However they are worded, all statements below give machine-learned estimates of the named method's results, not calculations or measurements. Some random noise has been added.

Applied to one sulfur atom in place of a host Ge atom located at the Ge (110)/Os boundary (remark: an idealized interface), ML-DFT-r2SCAN gives the segregation energy (best interface site versus semiconductor bulk, negative values favour pile-up) as -2.3 eV.
For a system consisting of diamond-cubic Ge (Fd-3m) containing the Zr_i defect attached to the vacancy-centred C3V cluster, the ML-DFT-HSE06 interstitial detachment energy (cost of moving the added interstitial far from the cluster, all species neutral) is 5.9 eV.
ML-DFT-HSE06 puts the pair binding energy (neutral defects, energy cost of separating the pair) for the Zr interstitial neighboring a substitutional Te impurity at the O site in MgO (No. 225) at 1.4 eV.
We consider Ti substituting for Si paired with a Zn interstitial in zinc-blende SiC, for which the ML-DFT-HSE06 pair binding energy (positive = bound) for neutral defects is about 1.1 eV.
At the ML-DFT-r2SCAN level, the interfacial dopant segregation energy for bismuth on a host lattice site at an interface site in the Er3Si5 (AlB2 type with ordered vacancies)/Ge (100) stack (remark: an idealized interface) is about -1.38 eV.
